ML estimates for real and hypothetical materials (not first-principles results):

When CrF$_2$ (010) (C2/m, monoclinic) (from the bulk band edges) is calculated with ML-r2SCAN+U+rVV10, the ionization energy is 5.4 eV.